Estimates for ideal, clean interfaces

[ML-predicted r2SCAN+rVV10] Ia-3 magnesium phosphide (110) on top of F-43m boron arsenide (110): interfacial work of separation = 1.1 J/m^2
[ML-predicted r2SCAN+rVV10] Im-3m vanadium(110) on top of Im-3m molybdenum(110): interfacial work of separation = 5.6 J/m^2